Within ML-r2SCAN, trigonal potassium hexafluoroplatinate(IV) (P-3m1, No. 164) is found to have a static dielectric constant of 5.94.
Within ML-HSE06, monoclinic CuNdPd3Sn4 (C2/m, No. 12) (remark: 4f levels left out) is found to have a predicted band gap of 0.00 eV.